Surrogate-model predictions

According to ML-estimated HSE06, F on O's site next to Fe on Al's site in theta-Al2O3 (C2/m) has a binding energy for F_{O}′ + Fe_{Al}′ -> (F_{O}-Fe_{Al})′′ (positive = bound) of 1.08 eV.
According to ML-HSE06, P_{Hf}–Hᵢ in monoclinic HfO₂ has a binding energy for P_{Hf}′′′ + Hᵢ′ -> (P_{Hf}-Hᵢ)′′′′ (positive = bound) of 0.53 eV.
According to ML-predicted HSE06, Al_{Si}–Feᵢ in zincblende CSi has a binding energy for Al_{Si}′ + Feᵢ• -> (Al_{Si}-Feᵢ)× (positive = bound) of 0.82 eV.
According to ML-predicted HSE06, Hf_{Zn}–V_{O} in zincite (OZn) has a binding energy for neutral defects (positive = bound) of -0.36 eV.
At the ML-estimated HSE06 level, Al_{Si}–Al_{Si} in β-N₄Si₃ shows a binding energy for Al_{Si}′ + Al_{Si}× -> (Al_{Si}-Al_{Si})′ (positive = bound) of 0.24 eV.
According to ML-predicted HSE06, Zr_{Zn}–Niᵢ in zincblende SeZn (F-43m) has a binding energy for Fermi level at the valence band maximum (positive = bound) of -1.33 eV.
At the ML-predicted HSE06 level, interstitial Be next to interstitial H in rutile GeO2 (P42/mnm) shows a binding energy for neutral defects (positive = bound) of 0.26 eV.
According to surrogate HSE06, Hf on Ga's site next to interstitial C in β-Ga2O3 (C2/m) has a binding energy for Fermi level at the conduction band minimum (positive = bound) of 0.21 eV.
According to ML-estimated HSE06, Ca_{Hf}–Si_{Hf} in ordered Hf₀.₅Zr₀.₅O₂ (Pc) (ordered alloy) has a binding energy for neutral defects (positive = bound) of 1.33 eV.
According to ML-predicted HSE06, Ge_{Zr}–Naᵢ in monoclinic O₂Zr (P2₁/c) has a binding energy for Fermi level at the host's own trapped hole's level (positive = bound) of 0.12 eV.
At the surrogate HSE06 level, Na_{Si}–P_{N} in sinoite (N₂OSi₂) shows a binding energy for Fermi level at the conduction band minimum (positive = bound) of -0.34 eV.
At the ML-estimated HSE06 level, C on Si's site next to Sc on Si's site in alpha-quartz SiO2 (P3221) shows a binding energy for C_{Si}× + Sc_{Si}× -> (C_{Si}-Sc_{Si})× (positive = bound) of 1.47 eV.
According to ML-HSE06, Zr_{Al}–Oᵢ in 2H-AlN has a binding energy for Zr_{Al}• + Oᵢ′′ -> (Zr_{Al}-Oᵢ)′ (positive = bound) of 2.06 eV.